Surrogate-model predictions (not calculations):

ML-r²SCAN with HSE06's shift run on amorphous Fe84Mg16 oxide (remark: a learned potential made the glass; this method failed a lab check) finished: predicted Tauc gap = 3.81 eV
ML-r2SCAN run on BaNi2PtRh (space group P4/nmm) finished: formation energy = -0.17 eV per atom
ML-r²SCAN+rVV10 run on Au2F5IO4 (space group P-1) finished: mean electron effective mass = 3.3 electron masses
ML-r2SCAN run on LiSbWO6 (space group R3) finished: formation energy = -2.02 eV per atom